It is well established that the ML-estimated band gap of Cu2SnPtSe4 is 1.0 eV.
What's the ML-estimated band gap of Rb2Dy4Cu2K2S9? It's 2.73 electron volts.
fwiw the ML-estimated band gap E_g of KCa₁.₈Sr₀.₂Nb₃O₁₀ (P2₁/m) is 3.30 electron volts
The room-temperature ML-estimated band gap E_g of Ba₁.₉₈Cu₀.₀₂NiMoO₆ comes to 2.6 electronvolts.
Slide 4: I6 Na1 Rb2 Sc1 at a glance
ML-estimated energy gap: 2.50 eV
TlSeI — ML-estimated energy gap: 1.78 electronvolts
Cd2SnSe4's ML-estimated bandgap is 1.5 eV.
material=CsGdCdS3, property=ML-estimated bandgap, value=3.27 eV